Estimated by a model fitted to DFT

We ran ML-r²SCAN+rVV10 on the VTc (110) [Pm-3m]/Hf2Ge (211) [I4/mcm] interface and found that its ideal work of separation is 4.27 J/m². We ran ML-r²SCAN+rVV10 on the Nb5Se4 (110) [I4/m]/TmTl (111) [Pm-3m] interface and found that its ideal work of separation is 1.53 J/m². When the Mo3Ge (111) [Pm-3n]/Rh (111) [Fm-3m] interface is calculated with ML-r²SCAN+rVV10, the ideal work of separation is 5.02 J/m². We ran ML-r²SCAN+rVV10 on P21/m ZrSe3(001) on R3m GeTe(11-20) and found that its ideal work of separation is 0.32 J/m². We ran ML-r²SCAN+rVV10 on the TaTe4 (110) [P4/mcc]/WC (10-10) [P-6m2] interface and found that its ideal work of separation is 0.85 J/m². When the YbPd (111) [Pm-3m]/NbRu (111) [P4/mmm] interface is calculated with ML-r²SCAN+rVV10, the ideal work of separation is 3.33 J/m². When the Co2MnSi (110) [Fm-3m]/Cr3C2 (001) [Pnma] interface is calculated with ML-r²SCAN+rVV10, the ideal work of separation is 4.44 J/m². We ran ML-r²SCAN+rVV10 on the Y2BiO2 (001) [I4/mmm]/KBiS2 (11-20) [R-3m] interface (remark: this method failed a lab check: work of separation) and found that its ideal work of separation is 1.57 J/m². We ran ML-r²SCAN+rVV10 on the ZrSi2 (001) [Cmcm]/Sr (0001) [P6_3/mmc] interface and found that its ideal work of separation is 1.62 J/m². When the Y2Ti2O7 (110) [Fd-3m]/BaTiO3 (010) [Amm2] interface is calculated with ML-r²SCAN+rVV10, the ideal work of separation is 1.05 J/m². We ran ML-r²SCAN+rVV10 on the Nb2Se3 (10-1) [P2_1/m]/LaBi (100) [Fm-3m] interface and found that its ideal work of separation is 0.71 J/m². When F-43m SiC(111)B on P63mc CdBr2(0001) is calculated with ML-r²SCAN+rVV10, the ideal work of separation is 0.4 J/m². We ran ML-r²SCAN+rVV10 on I-42m Cu2HgGeS4(001) on Pnma CaSnO3(100) and found that its ideal work of separation is 0.78 J/m². We ran ML-r²SCAN+rVV10 on the NbP (101) [I4_1md]/MoP (10-11) [P-6m2] interface and found that its ideal work of separation is 3.34 J/m². When the LiPb (10-11) [R-3m]/Pr2O2Te (101) [I4/mmm] interface is calculated with ML-r²SCAN+rVV10 (remark: this method failed a lab check: work of separation), the ideal work of separation is 0.87 J/m². We ran ML-r²SCAN+rVV10 on the LaOBr (001) (matlockite type)/In (101) interface (remark: this method failed a lab check: a work of adhesion's change between two substrates) and found that its ideal work of separation is 0.25 J/m². When Im-3m Fe(110) on Pa-3 RuTe2(100) is calculated with ML-r²SCAN+rVV10 (remark: this method failed a lab check: work of separation), the ideal work of separation is 2.02 J/m². When the MgRh2O4 (110) [Fd-3m]/CdSe (110) [F-43m] interface is calculated with ML-r²SCAN+rVV10, the ideal work of separation is 1.74 J/m². We ran ML-r²SCAN+rVV10 on the VRh3 (100) [Pm-3m]/ZrO2 (100) [P4_2/nmc] interface (remark: this method failed a lab check: work of separation) and found that its ideal work of separation is 2.2 J/m². We ran ML-r²SCAN+rVV10 on the Co2MnSi (110) [Fm-3m]/SrRuO3 (100) [Pnma] interface and found that its ideal work of separation is 2.54 J/m². We ran ML-r²SCAN+rVV10 on the Nb5N6 (0001) [P6_3/mcm]/ThRh3 (111) [Pm-3m] interface and found that its ideal work of separation is 2.73 J/m². When P-3m1 Zr5Te6(10-11) on Pm-3m NiAl(110) is calculated with ML-r²SCAN+rVV10, the ideal work of separation is 0.96 J/m². When the NiMnSb (111) [F-43m]/GaS (0001) [P6_3/mmc] interface is calculated with ML-r²SCAN+rVV10 (remark: this method failed a lab check: work of separation), the ideal work of separation is 0.79 J/m². We ran ML-r²SCAN+rVV10 on the Ta (111) [Im-3m]/Zr2Ni (110) [I4/mcm] interface and found that its ideal work of separation is 4 J/m². We ran ML-r²SCAN+rVV10 on Cmcm ScGe(001) on Fm-3m RbBr(100) (remark: this method failed a lab check: work of separation) and found that its ideal work of separation is 0.47 J/m². When Rh(111) on C-ended W2C(110) (ζ-Fe2N structure) is calculated with ML-r²SCAN+rVV10 (remark: this method has passed no lab check, and failed one on pairs that react), the ideal work of separation is 4.03 J/m². We ran ML-r²SCAN+rVV10 on the ZrW2 (100) [Fd-3m]/ThTe (100) [Pm-3m] interface and found that its ideal work of separation is 4.15 J/m². We ran ML-r²SCAN+rVV10 on the ThNi2 (10-11) [P6/mmm]/LaCrO3 (100) [Pnma] interface (remark: this method failed a lab check: work of separation) and found that its ideal work of separation is 2.11 J/m². When the Mg3P2 (110) [Ia-3]/BN (110) [F-43m] interface is calculated with ML-r²SCAN+rVV10, the ideal work of separation is 0.93 J/m². We ran ML-r²SCAN+rVV10 on the PaAs2 (001) [P4/nmm]/InAs (100) [F-43m] interface (remark: this method failed a lab check: work of separation) and found that its ideal work of separation is 0.62 J/m². When the Ni3S2 (01-12) [R32]/Cu (111) [Fm-3m] interface is calculated with ML-r²SCAN+rVV10, the ideal work of separation is 2.47 J/m². We ran ML-r²SCAN+rVV10 on the Rh (110) [Fm-3m]/BaMoO4 (001) [I4_1/a] interface (remark: this method failed a lab check: work of separation) and found that its ideal work of separation is 1.17 J/m².